ML estimates for real and hypothetical materials (not first-principles results)

Formula & Space group & Theory & Result \\
\hline
Si0.75Ge0.125Sn0.125/Si0.78125Ge0.21875 heterostructure, (001) orientation, at the in-plane lattice constant of In0.3125Al0.6875As & - & ML-HSE06 with spin–orbit coupling & estimated first layer's gap 0.6 eV \\
tetragonal FeHf2RuSb2 & I-42d & ML-r2SCAN & electron Frohlich coupling 0.5 \\
monoclinic C16H18ClNO2 & P2_1 & ML-r2SCAN & hole polaron mass 11 m_e \\
orthorhombic Li2O7SrV2 & Immm & ML-r2SCAN shifted to the HSE06 gap & onset of direct absorption at 10 per μm 4.9 eV \\